Estimates, from a fitted model

Table. ML-estimated thermal expansion coefficient [10⁻⁶/K].
TmCeZr3SnO11 7.1
Mn3Si0.1P0.9 18
RuBiNb 7.9
PtS7Ta2 12
Be13Ca 10
Nd4Si3O12 (I-43d) 9
Pd2LuO4 10
Al6Sr7CN12 10